Neural-network predictions (not calculations).

[ML-r²SCAN] LiV₄Ni intermetallic (#123): formation energy from the elements = 0.0 eV per atom
[ML-r²SCAN+rVV10] Br9 Cl4 I3 Se3 Te1 (#160): formation energy from the elements = -0.3 eV per atom